Estimates from a network trained on simulations for materials that may not exist:

* C3H6P6O in P21/c, No. 14: ML-r2SCAN+rVV10 electron band mass 2.37 m_e
* C4F6Hg in P-1, No. 2: ML-r2SCAN meta-GGA electron band mass 1.43 m_e